Estimated by a model fitted to DFT

a Ca(001) coating on SrO-terminated cubic perovskite-structured SrTiO3(001) was studied in ML-predicted r2SCAN+rVV10 (remark: this method failed a lab check: a work of adhesion's change between two substrates), where its work of separation W_sep equals 0.6 J m⁻².